Formula	Symmetry	Case	Theory	Isochoric heat capacity [MJ/(m³ K)]
Gd<sub>2</sub>Be<sub>18</sub>Si<sub>4</sub>O<sub>29</sub>	P2<sub>1</sub>2<sub>1</sub>2<sub>1</sub>	at 300 K	ML-r2SCAN	2.69